Estimated by a model fitted to DFT

formula & functional & remark & ideal work of separation [J m⁻²] \\
\hline
Fm-3m Ni(111) on Pnma BaSi2O5(100) & ML-estimated r²SCAN+rVV10 & this method failed a lab check: work of separation & 0.34 \\
copper germanium selenide (010) covered by copper indium sulfide (110) & ML-estimated r²SCAN+rVV10 & - & 1.21 \\
P63/mmc Sr(10-10) on P6222 TaGe2(10-11) & ML-estimated r²SCAN+rVV10 & - & 2.18 \\
ruthenium dioxide (101) covered by Nb$_3$Se$_4$(11-20) & ML-estimated r²SCAN+rVV10 & - & 1.03 \\
chromium germanium telluride (0001) covered by tungsten carbide (10-10) & ML-estimated r²SCAN+rVV10 & this method failed a lab check: work of separation & 0.5 \\
CuBS$_2$(101) covered by vanadium monoboride (010) & ML-estimated r²SCAN+rVV10 & this method failed a lab check: work of separation & 3.08 \\
phosphorus pentoxide (100) covered by tantalum arsenide (001) & ML-estimated r²SCAN+rVV10 & this method failed a lab check: work of separation & 0.7 \\
Pnnm CrB4(100) on P63/mmc AuSn(10-10) & ML-estimated r²SCAN+rVV10 & - & 2.82 \\
SrCuAs(10-12) covered by palladium(111) & ML-estimated r²SCAN+rVV10 & this method failed a lab check: work of separation & 2.48 \\
zinc gallium telluride (100) covered by magnesium oxide (100) & ML-estimated r²SCAN+rVV10 & - & 0.23 \\
titanium monosilicide (210) covered by aluminum(111) & ML-estimated r²SCAN+rVV10 & - & 2.08 \\
I4/mmm MoSi2(001) on Fm-3m HfC(100) & ML-estimated r²SCAN+rVV10 & - & 4.07 \\